Neural-network predictions for materials that may not exist (not simulated directly):

ML-r2SCAN run on tetragonal TiTaNi14 in P4/mmm, No. 123, (Ti_Ni + Ni_Ti) defect complex, charge: 0 finished: energy to exchange two nearby atoms = 0.41 eV
ML-r2SCAN run on cubic ordered Hf0.75Ti0.25O2 in P-43m, No. 215, (Ti_Hf + Hf_Ti) defect complex, charge: 0 finished: energy to exchange two nearby atoms = 0.53 eV